Machine-learning estimates, not calculations

- beta-silicon nitride [P6$_3$/m, #176], complex of C in an interstitial position and a Li-on-Si substitution (C$_\text{i}$–Li$_\text{Si}$): ML-predicted hybrid DFT (HSE06) (remark: shallow levels aren't counted) transition level below conduction band (-1/-2) 2.53 eV
- InGaZnO4 [P2/m], Ag on In's site next to Na on Zn's site, an ordered alloy: ML-hybrid DFT (HSE06) (remark: shallow levels aren't counted) transition level below conduction band (0/-1) 2.27 eV
- ferroelectric orthorhombic hafnium oxide, complex of a B-on-Hf substitution and an Ag-on-Hf substitution (BHf–AgHf): estimated hybrid DFT (HSE06) (remark: shallow levels aren't counted) transition level below conduction band (-3/-4) 3.87 eV